Surrogate-model predictions

Vacancy-mediated H diffusion on the Si sublattice in SiC (silicon carbide) [P63mc] (4H, q = +1) was studied in surrogate HSE, where its migration barrier equals 4.01 eV.